Estimates for ideal, clean interfaces

| compound | method | remark | separation work [J m⁻²] |
|---|---|---|---|
| I-42d CuInSe2(101) on Fd-3m Ge(100) | ML-estimated r2SCAN+rVV10 | - | 1.01 |
| P6/mmm TaB2(10-11) on P42/n Ag4SiO4(101) | ML-estimated r2SCAN+rVV10 | this method failed a lab check: work of separation | 2.02 |
| NbB2(10-11) on Ni(100) | ML-estimated r2SCAN+rVV10 | - | 4.01 |
| AlInAs2(112) [zincblende (110)] on NaBr(110) | ML-estimated r2SCAN+rVV10 | - | 0.66 |
| BaSe3(001) on Ca4Bi2O(001) | ML-estimated r2SCAN+rVV10 | - | 0.63 |
| TmN(100) on SnO(001) | ML-estimated r2SCAN+rVV10 | - | 0.5 |
| Pm-3m MgAu(110) on Fm-3m La(110) | ML-estimated r2SCAN+rVV10 | - | 1.81 |
| Fd-3m Si(100) on P-6m2 GaSe(0001) | ML-estimated r2SCAN+rVV10 | - | 0.3 |